CTaB4 (P4/mmm) by ML-DFT (r2SCAN) → unscreened Drude plasma energy 7.18 eV
Al3RhZr3Si2 (P-62m) by ML-DFT (r2SCAN) → unscreened Drude plasma energy 2.72 eV
Ir4MgSr2Sb3 (P-4m2) by ML-DFT (r2SCAN) → unscreened Drude plasma energy 3.34 eV
Rh2Pd2O7 (P2/m) by ML-r²SCAN+U → unscreened Drude plasma energy 1.57 eV
CoZr2As (Amm2) by ML-DFT (r2SCAN) → unscreened Drude plasma energy 2.36 eV
Ta2Ti4Zn12PdAu5 (P1) by ML-DFT (r2SCAN) → unscreened Drude plasma energy 2.53 eV
Hg4TeSe3 (R3m) by ML-r²SCAN+rVV10 → unscreened Drude plasma energy 1.30 eV
IrNiLa (Cm) by ML-DFT (r2SCAN) → unscreened Drude plasma energy 2.65 eV
Ga2ZrTbSb (P4/mmm) by ML-DFT (r2SCAN) → unscreened Drude plasma energy 3.78 eV
Sn2Au5Sr (Immm) by ML-DFT (r2SCAN) → unscreened Drude plasma energy 5.00 eV
Y2Ga2GeSi (Amm2) by ML-DFT (r2SCAN) → unscreened Drude plasma energy 4.48 eV
AlZn2PtY (Imm2) by ML-DFT (r2SCAN) → unscreened Drude plasma energy 6.13 eV
InMg2Pd8 (C2/m) by ML-DFT (r2SCAN) → unscreened Drude plasma energy 4.52 eV
Cs3As2 (C2/c) by ML-r²SCAN+rVV10 → unscreened Drude plasma energy 0.95 eV
Os2DyGe2 (I4/mmm) by ML-DFT (r2SCAN) → unscreened Drude plasma energy 4.54 eV
Cu4Te2SeO (I-42m) by ML-DFT (r2SCAN) → unscreened Drude plasma energy 3.70 eV